Approximate values from a learned model for known or invented materials (not calculations)

[ML-r²SCAN] hexagonal Rh₄Pt₄Ga₅ (P6₃/mcm): resistivity ρ at 300 K = 34.2 μΩ·cm
[ML-r²SCAN] orthorhombic Mo₃VNb (Cmcm): resistivity ρ at 300 K = 6.5 μΩ·cm
[ML-r²SCAN] orthorhombic Mn₂CrCuTe₂Ru₂ (P2₁2₁2₁): resistivity ρ at 300 K = 78 μΩ·cm
[ML-PBEsol+SOC] W5AuBi (P31m): resistivity ρ at 300 K = 33.6 μΩ·cm
[ML-r²SCAN] trigonal Cr₈WNb₃ (P3m1): resistivity ρ at 300 K = 103 μΩ·cm
[ML-r²SCAN] tetragonal Co₅TiPr₉SiC₁₂ (I4/mmm): resistivity ρ at 300 K = 96 μΩ·cm
[ML-PBEsol+SOC] tetragonal Sr₃La₂Si₁₅Ir₅ (I4mm): resistivity ρ at 300 K = 61 μΩ·cm
[ML-PBEsol+SOC] cubic AlCo₂Sc (Fm3̄m): resistivity ρ at 300 K = 11.5 μΩ·cm
[ML-PBEsol+SOC] tetragonal Cr₃MnSi₈ (I4/mmm): resistivity ρ at 300 K = 43.5 μΩ·cm
[ML-r²SCAN] cubic Al₃V (Pm3̄m): resistivity ρ at 300 K = 17.3 μΩ·cm
[ML-GGA-PBEsol] hexagonal GaTi₈C₅ (P6₃/m): resistivity ρ at 300 K = 38.0 μΩ·cm
[ML-PBEsol+SOC] hexagonal Sn₆Zr₆Lu (P6/mmm): resistivity ρ at 300 K = 48 μΩ·cm
[ML-PBEsol+SOC] SrZn5 (P6/mmm): resistivity ρ at 300 K = 16.3 μΩ·cm
[ML-r²SCAN] orthorhombic In₂₂Ce₃Si₆C (Pmm2): resistivity ρ at 300 K = 66 μΩ·cm
[ML-PBEsol+SOC] hexagonal Bi₃RhZr₅ (P6₃/mcm): resistivity ρ at 300 K = 92 μΩ·cm
[ML-r²SCAN] LaRhC2 (P41): resistivity ρ at 300 K = 83 μΩ·cm
[ML-r²SCAN] orthorhombic FeMg₃SrB₁₃ (Amm2): resistivity ρ at 300 K = 39.9 μΩ·cm
[ML-r²SCAN] orthorhombic Ni₂HoP₂ (Cmcm): resistivity ρ at 300 K = 22.0 μΩ·cm
[ML-r²SCAN] rhombohedral Ru₂Co₂InAl₆Nb (R3̄m): resistivity ρ at 300 K = 18.7 μΩ·cm
[ML-r²SCAN] orthorhombic CBi₂ (Fmmm): resistivity ρ at 300 K = 29.2 μΩ·cm
[ML-r²SCAN] orthorhombic WNb₁₄Ta (Cmmm): resistivity ρ at 300 K = 22.7 μΩ·cm
[ML-r²SCAN] orthorhombic AlRhMn₄ (Amm2): resistivity ρ at 300 K = 55 μΩ·cm
[ML-r²SCAN] orthorhombic CuSe (Immm): resistivity ρ at 300 K = 30.7 μΩ·cm
[ML-r²SCAN] tetragonal Pt₄Ge (I4/mmm): resistivity ρ at 300 K = 11.5 μΩ·cm
[ML-r²SCAN] orthorhombic CrNb₉ (Cmmm): resistivity ρ at 300 K = 30.4 μΩ·cm
[ML-r²SCAN] cubic CdNi₃P (Fm3̄m): resistivity ρ at 300 K = 22.9 μΩ·cm
[ML-r²SCAN] rhombohedral Al₁₀Sr₇ (R3̄m): resistivity ρ at 300 K = 74 μΩ·cm
[ML-GGA-PBEsol] hexagonal SrTi₄B₄N (P6₃/mmc): resistivity ρ at 300 K = 34.8 μΩ·cm
[ML-r²SCAN] rhombohedral Au₄RhPtTiSc (R3̄m): resistivity ρ at 300 K = 30.7 μΩ·cm
[ML-r²SCAN] trigonal PtBiSe (P3m1): resistivity ρ at 300 K = 31.5 μΩ·cm
[ML-PBEsol+SOC] trigonal SrSbP (P3̄): resistivity ρ at 300 K = 66 μΩ·cm
[ML-r²SCAN] cubic FeGaAl₂Ti (Fm3̄m): resistivity ρ at 300 K = 47 μΩ·cm